Machine-learning estimates, not calculations

m-HfO2, lithium–beryllium defect pair (Li(i)–Be(Hf))
functional: ML-predicted hybrid DFT (HSE06)
remark: shallow levels aren't counted
transition level below conduction band (+2/+1): 5.29 eV

monoclinic InGaZnO4 in P2/m, titanium–sulfur defect pair (Ti(Ga)–S(O)), an ordered alloy
functional: surrogate hybrid DFT (HSE06)
remark: shallow levels aren't counted
transition level above valence band (+3/+1): 0.8 eV

2H-AlN, vacancy–lithium defect pair (V(Al)–Li(Al))
functional: estimated hybrid DFT (HSE06)
binding energy (positive if they attract) (Fermi level at the valence band's top): 0.86 eV

4H-SiC, hafnium–silver defect pair (Hf(C)–Ag(C))
functional: surrogate hybrid DFT (HSE06)
binding energy (positive if they attract) (Ag_C(0) + Hf_C(0) → Ag_C–Hf_C(0)): 1.53 eV